Surrogate-model predictions

SnS2(0001) (P-3m1) with a Te4O9(0001) (R-3) overlayer
functional: ML-r2SCAN+rVV10
interface separation energy: 0.22 J/m2

K3Sb(10-10) (P6_3/mmc) with a FeCo(110) (Pm-3m) overlayer
functional: ML-r2SCAN+rVV10
remark: this method failed a lab check: work of separation
interface separation energy: 0.89 J/m2

Fd-3m ScNi2(111) on P6/mmm LaGa2(0001)
functional: ML-r2SCAN+rVV10
interface separation energy: 3.35 J/m2

Nb2Se3(10-1) (P2_1/m) with a SrHg(100) (Pm-3m) overlayer
functional: ML-r2SCAN+rVV10
interface separation energy: 1.55 J/m2

Pm-3m MgAu(111) on Cmcm AgCuS(001)
functional: ML-r2SCAN+rVV10
remark: this method failed a lab check: work of separation
interface separation energy: 2.02 J/m2

MgPd(100) (Pm-3m) with a NiSi(111) (Pnma) overlayer
functional: ML-r2SCAN+rVV10
interface separation energy: 3.34 J/m2

ZnO(0001)B (P6_3mc) with a GaN(0001)A (P6_3mc) overlayer
functional: ML-r2SCAN+rVV10
interface separation energy: 4.18 J/m2

Sr3Sn2O7(100) (Cmcm) with a TiCoSb(100) (F-43m) overlayer
functional: ML-r2SCAN+rVV10
interface separation energy: 1.4 J/m2

BaTiF6(01-12) (R-3m) with a PdGa(100) (P2_13) overlayer
functional: ML-r2SCAN+rVV10
remark: this method failed a lab check: work of separation
interface separation energy: 0.42 J/m2

TlBiS2(01-12) (R-3m) with a RbLuSe2(10-11) (R-3m) overlayer
functional: ML-r2SCAN+rVV10
interface separation energy: 0.45 J/m2

HfO2(001) (Pbca) with a W(100) (Pm-3n) overlayer
functional: ML-r2SCAN+rVV10
remark: this method failed a lab check: work of separation
interface separation energy: 2.78 J/m2

LaTaO4(100) (P2_1/c) with a Zr5Si3(10-10) (P6_3/mcm) overlayer
functional: ML-r2SCAN+rVV10
remark: this method failed a lab check: work of separation
interface separation energy: 2.04 J/m2

P63/mmc La(0001) on P63/mcm Sc5Ge3(10-11)
functional: ML-r2SCAN+rVV10
interface separation energy: 2.12 J/m2

ScGe2(021) (Cmcm) with a ThTe(110) (Pm-3m) overlayer
functional: ML-r2SCAN+rVV10
interface separation energy: 2.04 J/m2

TmOI(001) (P4/nmm) with a RhSi(100) (P2_13) overlayer
functional: ML-r2SCAN+rVV10
remark: this method failed a lab check: work of separation
interface separation energy: 0.44 J/m2

P-3m1 Ni2In3(01-11) on R-3c Ni3C(10-14)
functional: ML-r2SCAN+rVV10
interface separation energy: 3.39 J/m2